Estimates for ideal, clean interfaces

Q: What does ML-r2SCAN+rVV10 give for Im-3m Ta(100) on Cmce LaOS(111) (remark: this method failed a lab check: work of separation)?
A: The work of separation is 2.9 J m⁻².

Task: estimate the ML-r2SCAN+rVV10 result for the SrSn2As2 (0001)/Cu3Au (110) interface.
Answer: work of separation 1.3 J m⁻²

Task: estimate the ML-r2SCAN+rVV10 result for the NbAs (001)/PrScO3 (101) interface (remark: this method failed a lab check: work of separation).
Answer: work of separation 1.9 J m⁻²

Q: What does ML-r2SCAN+rVV10 give for the ScPt3 (100)/LaCuOSe (102) interface (remark: this method failed a lab check: work of separation)?
A: The work of separation is 1.9 J m⁻².

Task: estimate the ML-r2SCAN+rVV10 result for the TiB2 (10-12)/CsH (100) interface (remark: this method failed a lab check: work of separation).
Answer: work of separation 1.3 J m⁻²

Task: estimate the ML-r2SCAN+rVV10 result for C2/m TaTe2(20-1) on Pnma Ni3B(010).
Answer: work of separation 1.9 J m⁻²

Task: estimate the ML-r2SCAN+rVV10 result for Pnma Ni2Si(100) on Pnnm FeAs2(010) (remark: this method failed a lab check: work of separation).
Answer: work of separation 2.4 J m⁻²

Task: estimate the ML-r2SCAN+rVV10 result for the Co2FeAl (110)/Mo5Si3 (110) interface.
Answer: work of separation 4.1 J m⁻²

Q: What does ML-r2SCAN+rVV10 give for P4/mmm CuAu(001) on P63/mmc Ti(0001)?
A: The work of separation is 4 J m⁻².

Task: estimate the ML-r2SCAN+rVV10 result for the NiBr2 (0001)/NdN (100) interface.
Answer: work of separation 0.6 J m⁻²

Q: What does ML-r2SCAN+rVV10 give for the Zr2Se (100)/KDyS2 (0001) interface (remark: this method failed a lab check: work of separation)?
A: The work of separation is 0.3 J m⁻².

Task: estimate the ML-r2SCAN+rVV10 result for the Ti5Te4 (110)/Sn (110) interface.
Answer: work of separation 0.8 J m⁻²

Q: What does ML-r2SCAN+rVV10 give for the Co2Si (100)/NaF (100) interface (remark: this method failed a lab check: work of separation)?
A: The work of separation is 0.9 J m⁻².

Q: What does ML-r2SCAN+rVV10 give for the Al (110)/SrMoO4 (101) interface (remark: this method failed a lab check: work of separation)?
A: The work of separation is 0.6 J m⁻².

Q: What does ML-r2SCAN+rVV10 give for the LaCuO3 (11-20)/NiSi2 (110) interface?
A: The work of separation is 3.5 J m⁻².

Task: estimate the ML-r2SCAN+rVV10 result for Pm-3n V3Sb(100) on I4/mmm TiAl3(001).
Answer: work of separation 3.3 J m⁻²

Q: What does ML-r2SCAN+rVV10 give for the Nb3Au (110)/BiAlO3 (11-20) interface (remark: this method failed a lab check: work of separation)?
A: The work of separation is 4.2 J m⁻².

Q: What does ML-r2SCAN+rVV10 give for the TiAl3 (001)/K2Pt (111) interface (remark: this method failed a lab check: work of separation)?
A: The work of separation is 0.6 J m⁻².

Q: What does ML-r2SCAN+rVV10 give for the interface between Ag (111) and YB-terminated YB2 (11−21) (remark: this method has passed no lab check, and failed one on pairs that react)?
A: The work of separation is 1.8 J m⁻².

Task: estimate the ML-r2SCAN+rVV10 result for I4/mcm Mo5Si3(110) on I4/mmm Mn2Au(110).
Answer: work of separation 3.3 J m⁻²

Task: estimate the ML-r2SCAN+rVV10 result for the ThS2 (001)/Na3OCl (100) interface.
Answer: work of separation 1.5 J m⁻²

Task: estimate the ML-r2SCAN+rVV10 result for the KBr (110)/PbTi3O7 (100) interface.
Answer: work of separation 0.5 J m⁻²

Q: What does ML-r2SCAN+rVV10 give for the CaCN2 (01-12)/Sr4P2O (001) interface?
A: The work of separation is 0.6 J m⁻².

Q: What does ML-r2SCAN+rVV10 give for the Mo3Ga (110)/MgMoN2 (0001) interface (remark: this method failed a lab check: work of separation)?
A: The work of separation is 3.1 J m⁻².

Q: What does ML-r2SCAN+rVV10 give for the Pa (101)/Ag3Sn (021) interface?
A: The work of separation is 2.7 J m⁻².

Q: What does ML-r2SCAN+rVV10 give for Cmcm CaAg(010) on P-3m1 SrMg2Sb2(10-11) (remark: this method failed a lab check: work of separation)?
A: The work of separation is 0.9 J m⁻².

Q: What does ML-r2SCAN+rVV10 give for P-6m2 ZrTe(10-10) on Fd-3m LaRu2(111)?
A: The work of separation is 1.6 J m⁻².

Q: What does ML-r2SCAN+rVV10 give for the MnPd (001)/LaMg (100) interface?
A: The work of separation is 2.9 J m⁻².

Q: What does ML-r2SCAN+rVV10 give for the YNiSb (110)/CuGaSe2 (110) interface?
A: The work of separation is 1.4 J m⁻².

Task: estimate the ML-r2SCAN+rVV10 result for the Ir2Si (001)/CaF2 (110) interface (remark: this method failed a lab check: work of separation).
Answer: work of separation 0.9 J m⁻²

Task: estimate the ML-r2SCAN+rVV10 result for Immm K2PtS2(011) on P-3m1 Ac2O3(01-11).
Answer: work of separation 0.7 J m⁻²

Task: estimate the ML-r2SCAN+rVV10 result for the NbAs (101)/Ti2GaC (10-10) interface.
Answer: work of separation 1.8 J m⁻²